At the ML-HSE06 hybrid DFT level, the (010) face of Al<sub>72</sub>O<sub>71</sub>N<sub>24</sub>S in Cm (from the bulk band edges) shows an IP of 6.65 eV.
According to ML-HSE06 hybrid DFT, the (010) face of Ca<sub>2</sub>YSbO<sub>6</sub> in P2<sub>1</sub>/c (from the bulk band edges) has an IP of 7.48 eV.
At the ML-r²SCAN+rVV10 level, the (100) face of ordered In<sub>0.75</sub>Al<sub>0.25</sub>Sb in P-43m (from the bulk band edges) shows an IP of 4.57 eV.
According to ML-HSE06 hybrid DFT, the (010) surface of MgZn4Co6O16 in Cm (from the bulk band edges) has an IP of 6.84 eV.
At the ML-HSE06 hybrid DFT level, the (100) face of LaAu<sub>2</sub>O<sub>4</sub> in I4<sub>1</sub>/a (from the bulk band edges) shows an IP of 6.05 eV.
According to ML-r²SCAN+rVV10, the (01-13) face of Ca<sub>2</sub>(O<sub>2</sub>)F<sub>2</sub> in P-3m1 (from the bulk band edges) has an IP of 5.17 eV.
According to ML-r²SCAN+rVV10, the (01-12) face of K<sub>4</sub>SrBr<sub>6</sub> in R-3c (from the bulk band edges) has an IP of 5.97 eV.
At the ML-r2SCAN meta-GGA level, the (010) face of Nb<sub>3</sub>O<sub>7</sub>F in Cmmm (from the bulk band edges) shows an IP of 7.34 eV.
At the ML-r2SCAN meta-GGA level, the (001) face of PdGe<sub>15</sub>O<sub>32</sub> in C2 (from the bulk band edges) shows an IP of 7.85 eV.
According to ML-HSE06 hybrid DFT, the (11-1) surface of K2Li2PbO4 in C2/m (from the bulk band edges) has an IP of 4.82 eV.
According to ML-r2SCAN meta-GGA, the (10-11) face of TiV<sub>2</sub>O<sub>7</sub> in R-3 (from the bulk band edges) has an IP of 9.27 eV.
According to ML-r²SCAN+rVV10, the (10-4) face of Ga<sub>2</sub>AlSbTe<sub>6</sub> in P2<sub>1</sub>/c (from the bulk band edges) has an IP of 5.26 eV.